A fitted model's guesses.

Q: What does ML-HSE06 give for GaC4N2H4Br3 (#15)?
A: The reflectance below the gap is 0.074.

Task: estimate the ML-r2SCAN result for Ba4Ca2Mn4H19 (#187).
Answer: volume 12.1 Å³ per atom

Task: estimate the ML-r2SCAN result for Ca4ZnCuBiBO9 (#8).
Answer: vibrational free energy (100 K) 63.4 meV/atom

Q: What does ML-r2SCAN+rVV10 give for CuScHf3Ge4Se12 (#160)?
A: The minimum lattice thermal conductivity is 0.477 W/(m K).